1. BiGaAl10As10 in Cmc21: ML-r2SCAN+rVV10 heat of formation -0.50 eV atom⁻¹
2. Mn2Rh3Ti in P4/nmm: ML-DFT (r2SCAN) modulus of rigidity (G) 87 GPa
3. GeSiTe3 in Imma: ML-r2SCAN+rVV10 modulus of rigidity (G) 11.6 GPa
4. Nb4IrTc in Pm-3m: ML-DFT (r2SCAN) modulus of rigidity (G) 107 GPa
5. crystalline Mo3TaC4 gate electrode on a-Al2O3, interfacial oxygen 7 nm⁻²: ML-DFT (r2SCAN) (remark: a learned potential made the glass) unrelaxed Wad 1.79 J/m2
6. RhTe2 deposited on β-Ga2O3(010): ML-r2SCAN with HSE06 band edges (remark: this method failed a lab check) n-type Schottky barrier 1.26 eV
7. MgEr deposited on CdS(10-10): ML-r2SCAN with HSE06 band edges (remark: this method failed a lab check; 4f levels left out) n-type Schottky barrier -0.15 eV
8. W4CoFe12Tl3 in C222: ML-DFT (r2SCAN) bulk modulus K 125 GPa
9. AlRh3Sc in Pm-3m, Rh and Sc on each other's sites, charge: 0: ML-DFT (r2SCAN) total energy change on exchanging the positions of two nearby atoms 3.15 eV
10. SnK2S2 in P-1: ML-G0W0 with spin-orbit coupling predicted bandgap 3.01 eV
11. Au2Pt8In9Sc4 (113) in Pmma: ML-DFT (r2SCAN) surface energy γ 1.12 J/m2
12. In2Ag10Sr in Fmmm: ML-DFT (r2SCAN) unscreened plasma frequency 5.30 eV